ML-r2SCAN gives a Ti4P3/H-terminated diamond(100) Schottky contact a γ_int of 1.97 J m-2.

ML-DD-RSH-CAM predicts that the Y_Sr defect in TiSrSiO5 (#146) (remark: further charges may be stable) has an ε(0/−) − E_v of 5.75 eV.